Values estimated by a neural network (not first-principles results).

HgSnSe3 (Pnma) by ML-HSE => estimated band gap with SOC 0.88 eV